Neural-network predictions for materials that may not exist (not simulated directly):

| crystal | space group | case | method | remark | result |
|---|---|---|---|---|---|
| ordered Zr<sub>0.25</sub>Ti<sub>0.75</sub>N | #221 | - | ML-PBEsol | - | electrical resistivity at 300 K 17.8 micro-ohm cm |
| a-Ga<sub>0.68</sub>B<sub>0.23</sub>Li<sub>0.09</sub>O<sub>1.41</sub> | - | - | ML-r2SCAN with HSE06's shift | a learned potential made the glass; this method failed a lab check | predicted Tauc bandgap E<sub>g</sub> 4.00 eV |
| SrAlB<sub>3</sub>O<sub>7</sub> | #67 | - | ML-r2SCAN | - | static ε<sub>r</sub> 9.1 |
| ZrMn<sub>3</sub>P<sub>2</sub> | #12 | - | ML-r2SCAN | - | plasma frequency ω<sub>p</sub> 1.79 eV |
| NdAu2P2 | I4/mmm | (101) slab | ML-RPBE | - | RPBE ΔE<sub>ads</sub>(*H) -0.13 eV |
| Be15MnS16 | I-43m | - | ML-r2SCAN+rVV10 and HSE06 | - | ion-clamped dielectric constant 4.81 |
| NbAsP | #62 | pair of As_Nb and Nb_As antisite defects, charge: 0 | ML-r2SCAN | - | site-exchange energy for two neighboring atoms 4.24 eV |
| PdNiPt | #38 | - | ML-r2SCAN | - | formation energy from the elements -0.04 eV per atom |
| LiBrF4 | P4/nmm | - | ML-HSE06 | - | predicted E<sub>g</sub> 4.84 eV |
| Sc<sub>6</sub>PtCu<sub>5</sub> | #71 | - | ML-r2SCAN | - | formation energy from the elements -0.45 eV per atom |
| Ca<sub>3</sub>AgIn<sub>2</sub> | #65 | pair of Ca_Ag and Ag_Ca antisite defects, charge: 0 | ML-r2SCAN | - | site-exchange energy for two neighboring atoms 1.07 eV |
| Cr2Ni15BAs3 | I4mm | - | ML-r2SCAN | - | predicted E<sub>g</sub> 0.00 eV |